Approximate values: calculated results with some random noise added.

The CBM of In0.1875Al0.8125As0.4375P0.5625 relative to Al0.625Ga0.375As obtained with approximate HSE06 + SOC for Al0.625Ga0.375As/In0.1875Al0.8125As0.4375P0.5625 on GaAs(001) is -0.49 eV.
For vanadium migration by the vacancy mechanism in Ru (P63/mmc, hcp, on Ru's site, paired with a vacancy of Ru), approximate r2SCAN gives the binding energy of the solute-vacancy pair (positive when bound) as about 0.0 eV.
The change in ΔEv and ΔEc (Si0.5Ge0.5 − Si) obtained with approximate HSE06 for the Si0.5Ge0.5/Si(001) heterojunction with N on an interfacial Ge or Si site (1.69×10¹⁴ per cm²) (remark: another sort of site lies lower; the alloy is an ordered stand-in) is about 0.05 eV.
Applied to Pd diffusing interstitially in zirconium silicate (I4_1/amd, zircon-type, doubly positive), approximate r2SCAN gives the migration barrier along [0 0 1] as 0.66 eV.
For the complex formed by C incorporated on the O sublattice and F incorporated on the O sublattice in cubic indium oxide, the metastable (+4/+3) thermodynamic transition level below the conduction band edge expected from approximate HSE06 is about 1.36 eV.
Within the approximate r2SCAN+rVV10 with HSE06 band edges approximation, the CBM of Mo0.5W0.5Se2 relative to MoSe2 for Mo0.5W0.5Se2 on MoSe2 takes the value -0.1 eV.
The site-energy difference ΔE (In0.5Al0.5As interior − In0.5Ga0.5As interior) obtained with approximate r2SCAN for Mg replacing Al, Ga or In at the interface of In0.5Al0.5As grown on (001) In0.5Ga0.5As (1.44×10¹⁴ per cm²) is 0.21 eV.
Approximate HSE06 puts the Eb (energy cost of separating the pair) for neutral pair from neutral constituents for the complex formed by F incorporated on the O sublattice and Sb incorporated on the Ge sublattice in rutile germanium dioxide at 0.38 eV.
Estimated E(solute at interface) − E(solute in bulk Al0.25Ga0.75N) for the Al0.25Ga0.75N/GaN(0001) heterostructure with an interfacial N atom replaced by O (0.95×10¹⁴ per cm²) (approximate r2SCAN): 0.0 eV.
The approximate HSE06 data give the migration barrier along [1 -1 0] for diffusion of the Ga_Ge-V_Ge complex in germanium dioxide (P4_2/mnm, rutile, net charge -5) (remark: The guest and the vacancy have formal charges of one sign, so they may repel, and be kept together only by the definition) as 3.1 eV.
According to approximate r2SCAN, the (+2/+1) thermodynamic transition level above the valence band edge for the complex formed by Si incorporated on the La sublattice and a vacancy on the O sublattice in A-type lanthanum oxide equals 3.7 eV.
Approximate r2SCAN with HSE06 band edges barrier height ΦBn for a film of YAu on silicon(001) (remark: this method failed its lab check): -0.01 eV.
With approximate r2SCAN, the Eb (energy cost of separating the pair) for C_Al[-1] + Ga_Al[0] -> (C_Al–Ga_Al)[-1] for the complex formed by C incorporated on the Al sublattice and Ga incorporated on the Al sublattice in α-alumina (R-3c) (remark: C_Al–Ga_Al(-1) has rearranged away from the named sites) is 0.2 eV.
According to approximate HSE06, the Eb (energy cost of separating the pair) for Fermi level in the middle of the gap for Na on Cu's site next to Zn on Cu's site in Cu2O (Pn-3m) equals about 0.36 eV.
